Machine-learning estimates for materials that may not exist (not simulated directly)

Within ML-r2SCAN, the (100) facet of La2AuGe2 (#127) is found to have a surface energy of 0.95 J/m2. The Vac(Cu)[0] defect in CuPa2O6 (#12) (Cu-rich chemical potentials) was studied in ML-r2SCAN, where its defect formation energy equals 2.69 eV. BiIn2SnSe4 (#10) was studied in ML-r2SCAN+rVV10, where its plasma frequency equals 3.55 eV. Within ML-r2SCAN+rVV10 with HSE06 band edges, the Cl(O) defect in AgVO3·H2O (#62) (remark: further charges may be stable) is found to have a transition level above valence band (+1/0) of 1.83 eV. Within ML-r2SCAN and r2SCAN+rVV10, KTlCdSe3 (Cc) is found to have a static permittivity of 11.8. The (310) facet of V5Se4 (#87) was studied in ML-PBEsol, where its work function equals 4.11 eV. the PbHfxSn1−xO3 (x = 0.25)/KTaxNb1−xO3 (x = 0.25) heterojunction on a (001) PbHf0.25Sn0.75O3 substrate was studied in an ML model of a dielectric-dependent hybrid + SOC (remark: this method failed a lab check), where its hole barrier from the first layer into the second equals 0.35 eV. Within ML-r2SCAN, SiGeF6 (Fm-3m) is found to have a mean electron mass of 0.91 m_e. Within ML-r2SCAN, Mg2AuTh3Sn4 (#115) is found to have a plasma frequency of 2.60 eV. Within ML-HSE06, the Tb(Sr) defect in Ba3Sr3P2N2 (#194) (remark: further charges may be stable; 4f levels left out) is found to have a transition level above valence band (+1/0) of 1.50 eV. The (101) surface of BaPd4Al2Cu2 (P4/mmm) was studied in ML-r2SCAN, where its surface energy equals 1.16 J/m2. NaMgZnAlS4 (#112) was studied in ML-r2SCAN+rVV10 (remark: without LO-TO splitting), where its top optical phonon equals 457 cm-1.